Learned estimates of DFT results for possibly hypothetical materials.

## Sc3AsP2O12 in P-3m1, #164
ML-DFT-HSE06 results
electronic permittivity: 3.3

## SmPdGe in P6_3mc, #186
ML-PBEsol with spin–orbit coupling results
resistivity at 300 K: 68 μΩ cm

## ThZrC2 in R-3m, (10-17) surface
ML-DFT-r2SCAN results
surface energy: 1.4 J/m²

## Tb5Ga8Pt in P4_12_12, #92
ML-DFT-r2SCAN results
resistivity at 300 K: 79 μΩ cm

## dimolybdenum nitride (Mo2N) in P6_3/mmc, #194, (10-10)-oriented surface
ML-r²SCAN+rVV10 results
work function: 4.8 eV

## Sc10GeTe8P in Amm2
ML-DFT-r2SCAN results
shear modulus: 42 GPa

## interface of CaHfO3 with PbSnO3, pseudomorphic on SrTiO3(001)
an ML model of a dielectric-dependent hybrid with spin–orbit coupling results
remark: this method failed a lab check
hole barrier from the first layer into the second: -0.8 eV

## cobalt metal (Co) in P6_3/mmc, #194, Bi in dilute solid solution
ML-r²SCAN+rVV10 results
heat of solution from its element: 2.6 eV

## BaHf7RuO16 in P1
ML-DFT-r2SCAN results
energy of formation: -3.4 eV per atom

## AgHgCdInS4 in Pc, #7, Ni replacing In
ML-DD-RSH-CAM results
remark: further charges may be stable
transition level above valence band (0/-1): 0.6 eV

## interface between crystalline Ir3Zn and a-HfO2, with 7 interfacial O atoms per nm²
ML-DFT-r2SCAN results
remark: a learned potential made the glass; this method failed a lab check
effective work function: 5.7 eV

## I-42d CuBS2(101) on I4/mmm K2HgO2(001)
ML-r²SCAN+rVV10 results
remark: this method failed a lab check
work of separation: 0.5 J/m²

## NbPt2/AlGaSb2(110) metal-semiconductor junction
ML-r²SCAN with HSE06 band edges results
remark: this method failed a lab check
electron barrier: 0.5 eV

## PO in P63/mmc, N on O's site
ML-DFT-HSE06 results
remark: further charges may be stable
transition level above valence band (0/-1): 0.7 eV

## Ba4Ru4In in C2/m, #12
ML-DFT-r2SCAN results
plasma frequency: 2.2 eV

## Dy7Al7Ga7SiMo4 in I4/mmm, #139
ML-DFT-r2SCAN results
bulk modulus: 101 GPa